ML estimates for known or invented materials (not first-principles results)

| Compound | Method | Remark | W$_{sep}$ [J/m²] |
|---|---|---|---|
| Pt(001)/Ta$_{2}$B(101) stack | ML-r2SCAN+rVV10 | this method failed a lab check | 5.68 |
| Pb(001) on TiO2(110) (rutile structure) | ML-r2SCAN+rVV10 | this method failed a lab check | 0.79 |